Rough figures, taken from calculations and perturbed at random

approximate HSE06 run on 4H-SiC, F_i interstitial finished: location of ε(+1/-1) above the valence band edge = 0.87 eV
approximate HSE06 run on α-Al2O3, vacancy of Al next to interstitial H finished: position of the -1/-2 level above the VBM = 1.5 eV
approximate HSE06 run on HfO2 in Pca21, nearest-neighbour pair of an interstitial O atom and F at a site normally held by O (remark: the host may rearrange around F_O–O_i(-3)) finished: binding energy of the complex formed via F_O(-1) + O_i(-2) → F_O–O_i(-3) = 1.2 eV
approximate HSE06 run on wurtzite GaN in P63mc, C on the Ga site paired with interstitial F (remark: C_Ga–F_i(+2) can rearrange into a lower defect; C_Ga–F_i can rearrange into a lower defect) finished: +2/+1 level below the conduction band minimum = 3.09 eV